Surrogate-model predictions

Co2Ta9P6 (P-62m), neutral Co vacancy, Co-rich; ML-DFT (r2SCAN); defect formation energy: 1.00 eV
Cs3Ce2US6 (C2/m), (201) surface, from the bulk band edges; ML-hybrid DFT (HSE06); ionization potential: 2.51 eV
Cu3Au(111) on Li2SiO3(100) (lithium metasilicate structure); ML-r2SCAN+rVV10 (remark: this method failed a lab check); work of separation: 0.51 J/m²
Zr6MnAu (I4/mmm); ML-DFT (r2SCAN); plasma frequency: 3.26 eV
CdBaAsF (P4/nmm); ML-r2SCAN+rVV10; mean lattice thermal conductivity with one isotope of each element at 300 K by the Boltzmann equation in r2SCAN: 3.5 W/(m K)
IrB2 (iridium diboride) (Pmmn), (110) slab; ML-DFT (r2SCAN); work function: 5.21 eV
(411)-oriented PtNbMn9Sc5Zr2 surface (I4/mmm); ML-RPBE; adsorption energy of H by RPBE: -0.82 eV
amorphous Nb–La–O (20.9 at.% Nb, 10.8 at.% La and 68.4 at.% O); ML-DFT (r2SCAN) (remark: a learned potential made the glass); static dielectric constant: 22.7
amorphous NiSiP (atomic ratio Ni:Si:P = 48:25:27); ML-DFT (r2SCAN) (remark: a learned potential made the glass; the modulus is about 15% above a fully relaxed glass's); Young's modulus: 131 GPa
RuGa–GaP(110) interface; ML-DFT (r2SCAN); interface energy: 0.76 J/m²
Ga(010)/Nb2O5(110) stack; ML-r2SCAN+rVV10 with HSE06 band edges; electron barrier: 0.74 eV
(310)-oriented GaCr5Ti2B2 surface (P4/mbm); ML-RPBE; adsorption energy of N by RPBE: -2.15 eV
Pb(111)/Ta3N5(110) stack; ML-r2SCAN+rVV10 with HSE06 band edges; electron barrier: 0.28 eV
junction between SrHfO3 and KTaO3, (001) orientation, at the in-plane lattice constant of CaTiO3; an ML model of a dielectric-dependent hybrid + SOC (remark: this method failed a lab check); hole barrier from the first layer into the second: 0.07 eV
TlIn2 (Cmcm), neutral Tl monovacancy, Tl-rich; ML-DFT (r2SCAN); defect formation energy: 0.38 eV
LaGe2 (lanthanum digermanide) (C2/c); ML-DFT (r2SCAN); bulk modulus: 65 GPa